Surrogate-model predictions

## α-Al2O3, first-neighbour pair formed by Sr occupying one Al site and substitutional Re on the Al site
ML-HSE06 results
remark: shallow levels aren't counted
+1/0 level, VBM-referenced: 3.39 eV

## α-quartz SiO2, nearest-neighbour configuration of substitutional Cd on the Si site and the Be-on-Si substitution
surrogate HSE06 results
remark: shallow levels aren't counted
position of the -3/-4 level above the VBM: 4.72 eV

## hexagonal La2O3, nearest-neighbor pair of S in place of one O atom and In replacing a La atom
ML-HSE06 results
remark: shallow levels aren't counted
ε(+6/+4) − E_V: 1.11 eV

## 3C-SiC (F-43m), Ge_C-O_C complex
surrogate HSE06 results
remark: shallow levels aren't counted
location of ε(+1/0) above the valence band edge: 1.82 eV